amorphous HfZrO4 in contact with GaN by ML-r2SCAN with hybrid band edges (remark: a learned potential made the glass; this method failed a lab check) => conduction band offset (HfZrO4 relative to GaN) 1.5 eV
amorphous Dy2O3 in contact with MoTe2 monolayer by ML-r2SCAN with hybrid band edges (remark: a learned potential made the glass; this method failed a lab check; 4f levels left out) => conduction band offset (Dy2O3 relative to MoTe2) 2.7 eV
amorphous Hf0.9Ca0.1O1.9 in contact with GaN by ML-r2SCAN with hybrid band edges (remark: a learned potential made the glass; this method failed a lab check) => conduction band offset (Hf0.9Ca0.1O1.9 relative to GaN) 1.9 eV
amorphous Ba0.7Si0.3O1.3 in contact with Ga2AsP by ML-r2SCAN with hybrid band edges (remark: a learned potential made the glass; this method failed a lab check) => conduction band offset (Ba0.7Si0.3O1.3 relative to Ga2AsP) 1.5 eV